Estimated by a model fitted to DFT

[ML-estimated r²SCAN+rVV10] rhombohedral Ti₂O₃(01-12) deposited on tetragonal TaO₂(101): interface separation energy = 2.9 J/m^2
[ML-estimated r²SCAN+rVV10] hexagonal MoC(11-20) deposited on rhombohedral SbI₃(0001) (remark: this method failed a lab check: work of separation): interface separation energy = 1.1 J/m^2
[ML-estimated r²SCAN+rVV10] tetragonal CuAlS₂(101) deposited on perovskite GdScO₃(001): interface separation energy = 1.7 J/m^2
[ML-estimated r²SCAN+rVV10] hexagonal Zr₅Si₃(10-10) deposited on cubic Fe₄N(100): interface separation energy = 4.4 J/m^2
[ML-estimated r²SCAN+rVV10] cubic LaRu₂(110) deposited on orthorhombic BaPd(010): interface separation energy = 1.7 J/m^2
[ML-estimated r²SCAN+rVV10] tetragonal TiAlN₂(110) [rock salt (100)] deposited on cubic FeCo(110): interface separation energy = 2.4 J/m^2
[ML-estimated r²SCAN+rVV10] hexagonal NiSb(10-10) deposited on monoclinic Cu₂GeS₃(010) (remark: this method failed a lab check: work of separation): interface separation energy = 1 J/m^2
[ML-estimated r²SCAN+rVV10] Ba(110) on a C40-structured NbSi₂(0001) substrate (remark: this method has passed no lab check, and failed one on pairs that react): work of interfacial separation per unit area = 1.9 J/m^2
[ML-estimated r²SCAN+rVV10] R-3m B6P(01-12) on Pna21 MgSiN2(120): interface separation energy = 3.1 J/m^2
[ML-estimated r²SCAN+rVV10] chalcopyrite MgGeP₂(110) deposited on monoclinic NdS₂(100): interface separation energy = 0.8 J/m^2
[ML-estimated r²SCAN+rVV10] rhombohedral SbI₃(10-11) deposited on tetragonal HfO₂(001): interface separation energy = 0.4 J/m^2
[ML-estimated r²SCAN+rVV10] hexagonal CuS(0001) deposited on hexagonal ZnS(10-10) (remark: this method failed a lab check: work of separation): interface separation energy = 1.1 J/m^2